{"formula": "Ni4Ge3Sn", "sg": "P21/m", "case": "(012) surface", "xc": "ML-RPBE", "C adsorption energy (RPBE) [eV]": 3.25}
{"formula": "TiNiPd4", "sg": "F-43m", "case": "(110) surface", "xc": "ML-r2SCAN", "F adsorption energy (r2SCAN) [eV]": -1.54}
{"formula": "Ag3Pd4Au15", "sg": "R32", "case": "(0001) surface", "xc": "ML-RPBE", "ΔE_ads(OOH) at the RPBE level [eV]": 4.48}
{"formula": "TcCa10C8Se2N", "sg": "No. 12", "case": "(101) surface plane", "xc": "ML-RPBE", "H adsorption energy (RPBE) [eV]": -0.43}
{"formula": "La3YNb8N4", "sg": "R-3m", "case": "(0001) surface", "xc": "ML-r2SCAN", "H adsorption energy (r2SCAN) [eV]": -1.03}
{"formula": "OsSc2Ge", "sg": "No. 123", "case": "(100) surface plane", "xc": "an ML model of the study of adsorption in HSE06+D4 (starting from r²SCAN's structures)", "HSE06-D4 E_ad of F [eV]": -2.73}
{"formula": "γ-Ni3Mo", "case": "(021) surface plane", "xc": "ML-r2SCAN", "NH3 adsorption energy (r2SCAN) [eV]": -1.19}
{"formula": "PdIr2B2", "sg": "No. 139", "case": "(101) surface plane", "xc": "an ML model of the study of adsorption in HSE06+D4 (starting from r²SCAN's structures)", "HSE06-D4 E_ad of H [eV]": -0.69}
{"formula": "Y4InO6", "sg": "No. 63", "case": "(100) surface plane", "xc": "ML-RPBE", "C adsorption energy (RPBE) [eV]": 3.48}
{"formula": "Na2CuP", "sg": "Cmcm", "case": "(100) surface", "xc": "ML-RPBE", "H adsorption energy (RPBE) [eV]": 0.81}
{"formula": "Zr19N18O", "sg": "No. 148", "case": "(23-52) surface plane", "xc": "an ML model of the study of adsorption in HSE06 (starting from r²SCAN's structures)", "energy of oxygen adsorption with the Heyd–Scuseria–Ernzerhof (HSE06) functional [eV]": -0.98}
{"formula": "TmMoO4Br", "sg": "C2/m", "case": "(001) surface", "xc": "ML-r2SCAN", "CO adsorption energy (r2SCAN) [eV]": -0.54}
{"formula": "Y3SbS6", "sg": "No. 36", "case": "(110) surface plane", "xc": "an ML model of the study of adsorption in HSE06 (starting from r²SCAN+rVV10's structures)", "energy of carbon adsorption with the Heyd–Scuseria–Ernzerhof (HSE06) functional [eV]": 4.42}
{"formula": "Mg2In3Ga2", "sg": "P-1", "case": "(-111) surface", "xc": "ML-RPBE", "H adsorption energy (RPBE) [eV]": 0.24}
{"formula": "ZnBeO2", "sg": "No. 62", "case": "(101) surface plane", "xc": "ML-RPBE", "F adsorption energy (RPBE) [eV]": 1.06}
{"formula": "ZrLa4Ca3As8", "sg": "No. 2", "case": "(001) surface plane", "xc": "an ML model of the study of adsorption in HSE06+D4 (starting from r²SCAN+rVV10's structures)", "HSE06-D4 E_ad of S [eV]": -1.06}